Output of a DFT surrogate for real and hypothetical materials

At the ML-r2SCAN+rVV10 with HSE06 band edges level, cubic aluminum arsenide (110)/sulvanite-type copper vanadium selenide (110) shows a valence-band offset (film minus the substrate) of -0.14 eV.

At the ML-r2SCAN+rVV10 with HSE06 band edges level, cubic aluminum arsenide (110)/rhombohedral barium hexafluorogermanate (11-20) shows a valence-band offset (film minus the substrate) of 6.02 eV.